Estimates, from a fitted model

compound | ML-estimated bandgap [eV]
KSrCClO3 (P-6m2): 6.18
CsLuHgS$_{3}$: 3.09
Bi$_{2}$Cl$_{4}$O$_{13}$: 4.77
TlSnAgS3: 1.75
Ga$_{1.9}$Cu$_{0.49}$S$_{2.51}$: 2.50
Al3Ag3GeSe8: 2.17
Co$_{0.7}$Ni$_{0.3}$C$_{2}$S$_{2}$N$_{2}$: 2.77
K$_{2}$TiTeO$_{6}$: 2.87
Rb$_{0.06}$Cs$_{0.94}$CaBr$_{3}$: 6.59
CsSr3ErTc3O11: 1.45
Rb$_{2}$Hg$_{3}$I$_{8}$: 2.53
Sc0.96Mn0.04CuCa0.03O2: 3.82
Ga$_{1.66}$Cu$_{0.34}$Se$_{2.85}$: 1.81
Bi$_{2}$Se$_{2.74}$S$_{0.26}$ (R$\bar{3}$m, #166): 0.38
ZnSc$_{2}$S$_{3.1}$Se$_{0.9}$: 1.87
Rb$_{2}$BaGe: 0.77
BaYb$_{2}$S$_{4}$ (Pnma, #62): 2.44
Cd0.97Hg0.03S: 2.30
Ba$_{0.09}$Zn$_{0.91}$O: 3.14
Lu0.4Nd0.6VO4 (I41/amd): 3.59
TiH$_{2}$P$_{3}$O$_{10}$: 3.66
KRb2B2NdO6: 5.10
In$_{0.16}$Ga$_{0.84}$Sb: 0.57
ClMn2: 1.95
Li$_{2}$SnTe$_{3}$: 0.95
KBe$_{2}$AlO$_{3}$F$_{2}$: 8.54
Cs2Ge3(AsS5)2: 2.64
Ca12EuW3N12Cl8: 2.84
B$_{18}$V$_{3}$Si$_{2}$C$_{3}$: 1.55
Fe2InMo2NaO11: 2.04
K$_{3}$AlS$_{3}$: 3.85
BiO$_{8}$P$_{2}$Tm: 4.38